crystal  theory  remark  formation energy [eV/atom]
Sn0.08As0.38Sb0.11Te0.43 glass  ML-r2SCAN+rVV10  a learned potential made the glass  0.06
Te0.59Nb0.27B0.14O2.06 glass  ML-r2SCAN+rVV10  a learned potential made the glass  -1.76
Hf0.48Si0.43Zr0.09O2 glass  ML-r2SCAN+rVV10  a learned potential made the glass  -3.36
amorphous Ge21Sb29Te50  ML-r2SCAN+rVV10  a learned potential made the glass  0.05